Crystal & Symmetry & System & Functional & Remark & Result \\
\hline
Rb$_{2}$HgInAg$_{2}$ & Ibam, #72 & - & ML-r2SCAN+rVV10 & - & estimated E$_{g}$ 0.00 eV \\
Zr$_{2}$OsPdSb$_{2}$ & I-42d, #122 & - & ML-r2SCAN meta-GGA & - & effective hole mass 0.92 m0 \\
Ta9O21(PO4) & I-4 & (120) surface, from the bulk band edges & ML-r2SCAN meta-GGA & - & ionization energy 8.43 eV \\
Gd$_{2}$SiO$_{5}$ & Pnma, #62 & - & ML-r2SCAN meta-GGA & without LO-TO splitting & maximum zone-center phonon frequency (no LO-TO splitting) 972 cm⁻¹ \\
amorphous C:H (21 at.% H, 1.823 g/cm3) & - & - & ML-r2SCAN+rVV10 & a learned potential made the glass & Young's modulus 148 GPa \\
Pd$_{2}$Al$_{9}$(111) & P2$_{1}$/c, #14 & - & ML-RPBE & - & RPBE ΔE$_{ads}$(*H) -0.11 eV \\
interface of Sr$_{0.5}$Pb$_{0.5}$SnO$_{3}$ with SrHfO$_{3}$ on a (001) KTaO$_{3}$ substrate & - & - & an ML model of a dielectric-dependent hybrid+SOC & this method failed a lab check & conduction-band offset (SrHfO$_{3}$ minus Sr$_{0.5}$Pb$_{0.5}$SnO$_{3}$) 1.99 eV \\
Ni$_{3}$Sn$_{4}$(20-1) [C2/m]/Lu$_{2}$MoO$_{6}$(100) [C2/c] & - & - & ML-r2SCAN+rVV10 & this method failed a lab check & work of interfacial separation 1.07 J/m² \\
Sc$_{4}$SbS$_{3}$(20-23) & P6$_{3}$/mmc, #194 & - & ML-r2SCAN+rVV10 & - & E$_{surf}$ 1.14 J/m² \\
amorphous Si72Ta28 oxide & - & - & ML-r2SCAN meta-GGA & a learned potential made the glass & estimated E$_{g}$ including tail states 4.21 eV \\
Fm-3m Al(100) on R-3m B(11-20), fit 3 & - & - & ML-r2SCAN+rVV10 with HSE06 band edges & this method failed a lab check & Schottky barrier to the conduction band 1.63 eV \\
Ba2CaF6 & Cmce & - & ML-r2SCAN meta-GGA & without LO-TO splitting & maximum zone-center phonon frequency (no LO-TO splitting) 408 cm⁻¹ \\